crystal & symmetry & functional & volume [Å³/atom] \\
\hline
Sr12NbGa6Fe & #35 & ML-r2SCAN meta-GGA & 34.2 \\
Cs4KMgReH12 & P-1 & ML-r2SCAN meta-GGA & 18.4 \\
CsYSiO4 & #166 & ML-r2SCAN meta-GGA & 16.1 \\
HP2 & C2/m & ML-r²SCAN+rVV10 & 17.3 \\
ordered Mg0.2Zn0.8O & #12 & ML-r²SCAN+U & 9.81 \\
Y3Fe4Ir8Pd21 & #194 & ML-r2SCAN meta-GGA & 15.6 \\
Zn5Te4 & P3m1 & ML-r²SCAN+rVV10 & 26.8 \\
LiPdB & #62 & ML-r2SCAN meta-GGA & 11.5 \\